# Output of a DFT surrogate

| Formula | Symmetry | Functional | Remark | Estimated lowest direct bandgap including spin-orbit interaction [eV] |
|---|---|---|---|---|
| Ho<sub>4</sub>Lu<sub>6</sub>Zn<sub>10</sub>O<sub>25</sub> | #29 | ML-HSE | 4f levels left out | 3.64 |